amorphous La–Pb–Mg–O (27.2 at.% La, 13 at.% Pb, 3 at.% Mg and 56.8 at.% O) | ML-r²SCAN+rVV10 (remark: a learned potential made the glass) | formation energy -2.90 eV/atom
tetragonal La$_2$OSe$_2$ (#123), at a temperature of 300 K | ML-r²SCAN | κ$_{lat}$ without phonon-isotope scattering 3.9 W/(m K)
Gd2Mn2O3Se2 (I4/mmm) | ML-r²SCAN and HSE06 | ε$_{inf}$ 5.97
monoclinic AuFeBr$_3$Cl (#14) | ML-r²SCAN+rVV10 | electron effective mass 18.9 mₑ